Estimates, from a fitted model

Columns: ML-estimated highest optical phonon frequency [cm⁻¹]; ML-estimated Debye characteristic temperature [kelvin]; ML-estimated volume per atom [Å³]
NdAgP2 (#129): 301 325 19.92
ordered MnS0.5Se0.5 (#186): 298 225 22.8
Ni3Al2Te2: 372 243 17.49
NaV13O18 (P1): 686 587 10.18
NiTe1.74Se0.26: 235 222 21.9
Cr2GeO4: 722 496 11.15
KV2O5: 1027 348 14.73
BCuO3: 1263 577 9.26